monoclinic Ba3Y2Cu2PtO10 in C2/m, #12, neutral Y-site vacancy, at the Y-rich extreme by ML-DFT-r2SCAN => formation energy 11.1 eV
monoclinic Ni5SiO4(BO3)2 in C2/m, #12 by ML-r²SCAN+U (remark: without LO-TO splitting) => top zone-centre optical mode 1456 cm⁻¹